Surrogate-model predictions

| formula | method | remark | work of separation [J/m²] |
|---|---|---|---|
| MgAu(111) deposited on Ti$_{4}$O$_{5}$(100) | ML-r²SCAN+rVV10 | - | 2.04 |
| P42/mnm IrO2(101) on I-42d ZnSnAs2(110) | ML-r²SCAN+rVV10 | this method failed a lab check: work of separation | 1.48 |